Neural-network predictions (not simulated directly).

crystal  symmetry  case  functional  remark  result
Mn4Ta  I4/mmm  (116) face  ML-r²SCAN  -  surface energy 2.08 J/m2
β-Al0.25In0.5Ga1.25O3/β-(AlxGa1−x)2O3 (x = 0.625) heterostructure grown on β-AlGaO3(010)  -  -  an ML model of a dielectric-dependent hybrid + SOC  this method failed a lab check  hole barrier from the first layer into the second 0.30 eV
film of P31c Si3N4(10-10) on Cmcm La3TaO7(110), coincidence cell 3  -  -  ML-r2SCAN+rVV10 with HSE06 band edges  -  valence offset (film less substrate) 0.84 eV
GaTi3  P63/mmc  (0001) face  an ML model of the study of adsorption in HSE06 (starting from r2SCAN's structures)  -  adsorption energy of S by HSE06 -3.72 eV